Machine-learning estimates for materials that may not exist (not first-principles results):

When Nb3Ba on amorphous ZrO2 with 7 O/nm² between them is calculated with ML-r²SCAN (remark: a learned potential made the glass; this method failed a lab check), the EWF is 3.51 eV.
We ran ML-r²SCAN on crystalline HfMo deposited on Al2O3 (remark: a learned potential made the glass; this method failed a lab check) and found that its EWF is 3.77 eV.
When crystalline MoSb deposited on HfO2 is calculated with ML-r²SCAN (remark: a learned potential made the glass; this method failed a lab check), the EWF is 4.41 eV.
When crystalline RuZn deposited on HfO2, with 4.5 O/nm² at the interface is calculated with ML-r²SCAN (remark: a learned potential made the glass; this method failed a lab check), the EWF is 5.08 eV.
When CdPt deposited on Al2O3 is calculated with ML-r²SCAN (remark: a learned potential made the glass; this method failed a lab check), the EWF is 4.37 eV.
When OsY deposited on Al2O3 is calculated with ML-r²SCAN (remark: a learned potential made the glass; this method failed a lab check), the EWF is 3.35 eV.
When Re3Lu on amorphous SiO2 is calculated with ML-r²SCAN (remark: a learned potential made the glass; this method failed a lab check), the EWF is 3.49 eV.
We ran ML-r²SCAN on Lu3Be deposited on ZrO2 (remark: a learned potential made the glass; this method failed a lab check) and found that its EWF is 3.59 eV.